Estimates for ideal, clean interfaces

tetragonal ditantalum silicide (101)/cubic tantalum carbide (100) junction by ML-r²SCAN+rVV10 → work per unit area to separate the interface into two free surfaces 3.4 J/m2
orthorhombic cobalt digermanide (110)/tetragonal Cu$_{2}$CdSiTe$_{4}$(103) junction by ML-r²SCAN+rVV10 (remark: this method failed a lab check: work of separation) → work per unit area to separate the interface into two free surfaces 1.51 J/m2
trigonal ditantalum nitride (10$\bar{1}$0)/hexagonal Pt$_{2}$B(0001) junction by ML-r²SCAN+rVV10 → work per unit area to separate the interface into two free surfaces 4.21 J/m2
gold(111) on top of titanium carbide (110) by ML-r²SCAN+rVV10 (remark: this method has passed no lab check, and failed one on pairs that react) → reversible work per unit area to separate the interface into two free surfaces 2.88 J/m2
cubic BaNbO$_{3}$(110)/tetragonal thorium oxytelluride (001) junction by ML-r²SCAN+rVV10 (remark: this method failed a lab check: work of separation) → work per unit area to separate the interface into two free surfaces 0.54 J/m2
orthorhombic FeAl$_{3}$Si$_{2}$(001)/cubic barium oxide (100) junction by ML-r²SCAN+rVV10 (remark: this method failed a lab check: work of separation) → work per unit area to separate the interface into two free surfaces 1.36 J/m2
cubic lanthanum monotelluride (100)/cubic indium phosphide (110) junction by ML-r²SCAN+rVV10 (remark: this method failed a lab check: work of separation) → work per unit area to separate the interface into two free surfaces 1.04 J/m2
P4/mmm MnPt(110) on P6/mmm SrPd5(0001) by ML-r²SCAN+rVV10 → work per unit area to separate the interface into two free surfaces 3.75 J/m2
I4/mmm HfH2(112) on I222 Ag2BaSnS4(001) by ML-r²SCAN+rVV10 (remark: this method failed a lab check: work of separation) → work per unit area to separate the interface into two free surfaces 1.59 J/m2
cubic HfRu(100)/titanium disilicide (001) (Fddd) junction by ML-r²SCAN+rVV10 → work per unit area to separate the interface into two free surfaces 4.77 J/m2
cubic sodium(110)/orthorhombic CaTi$_{2}$O$_{4}$(010) junction by ML-r²SCAN+rVV10 → work per unit area to separate the interface into two free surfaces 0.95 J/m2
P63/mmc Ta3AlC2(0001) on P42/mnm IrO2(101) by ML-r²SCAN+rVV10 → work per unit area to separate the interface into two free surfaces 5.74 J/m2
R-3m RbYS2(11-20) on Pnma MoO3(100) by ML-r²SCAN+rVV10 → work per unit area to separate the interface into two free surfaces 0.49 J/m2
trigonal cadmium metaarsenate (10$\bar{1}$0)/trigonal palladium thiophosphate (0001) junction by ML-r²SCAN+rVV10 → work per unit area to separate the interface into two free surfaces 0.13 J/m2
trigonal GST(0001)/cubic aluminum antimonide (111)B junction by ML-r²SCAN+rVV10 → work per unit area to separate the interface into two free surfaces 0.5 J/m2
rhombohedral scandium chloride (0001)/orthorhombic AlInN$_{2}$(110) [wurtzite (10-10)] junction by ML-r²SCAN+rVV10 → work per unit area to separate the interface into two free surfaces 0.37 J/m2
monoclinic CuAl(11$\bar{2}$)/orthorhombic copper germanium telluride (010) junction by ML-r²SCAN+rVV10 → work per unit area to separate the interface into two free surfaces 1.16 J/m2
Sr(111) on CaTiO3(001) (orthorhombic perovskite structure) by ML-r²SCAN+rVV10 (remark: this method failed a lab check: a work of adhesion's change between two substrates) → reversible work per unit area to separate the interface into two free surfaces 1.04 J/m2
P6322 Ni3N(0001) on Fddd TiSi2(001) by ML-r²SCAN+rVV10 → work per unit area to separate the interface into two free surfaces 4.93 J/m2
Fd-3m LiZn(111) on I41/a CaZnF4(112) by ML-r²SCAN+rVV10 (remark: this method failed a lab check: work of separation) → work per unit area to separate the interface into two free surfaces 1.09 J/m2
cubic potassium magnesium fluoride (100)/rhombohedral lithium cobalt oxide (10$\bar{1}$4) junction by ML-r²SCAN+rVV10 → work per unit area to separate the interface into two free surfaces 1.72 J/m2
R-3m AgScO2(0001) on P4/nmm SrHBr(001) by ML-r²SCAN+rVV10 → work per unit area to separate the interface into two free surfaces 0.47 J/m2
Fd-3m SrPd2(111) on R-3m MgB9N(0001) by ML-r²SCAN+rVV10 (remark: this method failed a lab check: work of separation) → work per unit area to separate the interface into two free surfaces 2.42 J/m2
P42/mnm MnO2(101) on P-421m BaTe3(100) by ML-r²SCAN+rVV10 → work per unit area to separate the interface into two free surfaces 0.82 J/m2
tetragonal NdSF(001)/cubic sodium chloride (100) junction by ML-r²SCAN+rVV10 → work per unit area to separate the interface into two free surfaces 0.65 J/m2
tungsten(111) (Pm$\bar{3}$n)/cubic bismuth iridate (111) junction by ML-r²SCAN+rVV10 → work per unit area to separate the interface into two free surfaces 4.63 J/m2
P4/nmm LaOBr(001) on Fd-3m ZnAl2O4(110) by ML-r²SCAN+rVV10 → work per unit area to separate the interface into two free surfaces 0.58 J/m2
hexagonal magnesium(0001)/cubic TiRe(111) junction by ML-r²SCAN+rVV10 → work per unit area to separate the interface into two free surfaces 2.76 J/m2
cubic nickel monoaluminide (110)/hexagonal cadmium bromide (0001) [4H polytype] junction by ML-r²SCAN+rVV10 (remark: this method failed a lab check: work of separation) → work per unit area to separate the interface into two free surfaces 0.23 J/m2
F-43m NiMnSb(100) on Pn-3m SiC2N4(100) by ML-r²SCAN+rVV10 (remark: this method failed a lab check: work of separation) → work per unit area to separate the interface into two free surfaces 1.21 J/m2
P4/mmm MnPd(110) on R-3m PdCoO2(01-15) by ML-r²SCAN+rVV10 → work per unit area to separate the interface into two free surfaces 2.94 J/m2
Fm-3m DyH2(110) on Fm-3m NaI(110) by ML-r²SCAN+rVV10 (remark: this method failed a lab check: work of separation) → work per unit area to separate the interface into two free surfaces 0.45 J/m2